Estimates for ideal, clean interfaces

the tetragonal MoSi$_{2}$(110)/trigonal Ti$_{2}$O(0001) interface was studied in estimated r²SCAN+rVV10, where its work of separation equals 4.73 J/m².
the fluorite-type PtIn$_{2}$(111)/C15 LuIr$_{2}$(111) interface was studied in estimated r²SCAN+rVV10, where its work of separation equals 2.48 J/m².
the cementite-type Cr$_{3}$C(010)/tetragonal ZrO$_{2}$(100) interface was studied in estimated r²SCAN+rVV10 (remark: this method failed a lab check: work of separation), where its work of separation equals 2.71 J/m².
Within estimated r²SCAN+rVV10, the orthorhombic Cs$_{2}$S$_{3}$(010)/tetragonal PrSF(001) interface is found to have a work of separation of 0.27 J/m².
the orthorhombic ZrSi(010)/chalcopyrite AgAlTe$_{2}$(110) interface was studied in estimated r²SCAN+rVV10 (remark: this method failed a lab check: work of separation), where its work of separation equals 0.79 J/m².
the orthorhombic MgB$_{4}$(100)/cubic C(111) interface was studied in estimated r²SCAN+rVV10, where its work of separation equals 3.71 J/m².
Within estimated r²SCAN+rVV10, I4/mmm Pt2Si(101) on P4/mbm YB4(100) is found to have a work of separation of 2.92 J/m².
Within estimated r²SCAN+rVV10, the hcp Lu(10$\bar{1}$0)/cubic TiC(100) interface is found to have a work of separation of 2.83 J/m².
the orthorhombic PdGe(011)/tetragonal SnO$_{2}$(101) interface was studied in estimated r²SCAN+rVV10 (remark: this method failed a lab check: work of separation), where its work of separation equals 1.33 J/m².
Within estimated r²SCAN+rVV10, Cmcm ZrSi(010) on I-42m Cu2HgSiTe4(110) (remark: this method failed a lab check: work of separation) is found to have a work of separation of 0.97 J/m².
I4/mmm CaO2(001) on R-3m KErS2(10-14) was studied in estimated r²SCAN+rVV10, where its work of separation equals 0.62 J/m².
the wurtz-stannite Cu$_{2}$HgSiS$_{4}$(010)/wurtzite-stannite Cu$_{2}$MgSiSe$_{4}$(010) interface was studied in estimated r²SCAN+rVV10, where its work of separation equals 0.7 J/m².
the Sc-terminated aluminium diboride-type ScB$_{2}$(11$\bar{2}$1)/K(110) interface was studied in estimated r²SCAN+rVV10 (remark: this method has passed no lab check, and failed one on pairs that react), where its work of separation equals 0.57 J/m².
Within estimated r²SCAN+rVV10, the TiSi$_{2}$(001) (C49 type)/W(110) interface (remark: this method has passed no lab check, and failed one on pairs that react) is found to have a work of separation of 4.26 J/m².
P42/mnm MoO2(100) on P63/mmc Hf2S(10-12) was studied in estimated r²SCAN+rVV10, where its work of separation equals 3.11 J/m².
C2/m Al2O3(100) on Fm-3m Na2Se(111) was studied in estimated r²SCAN+rVV10, where its work of separation equals 0.32 J/m².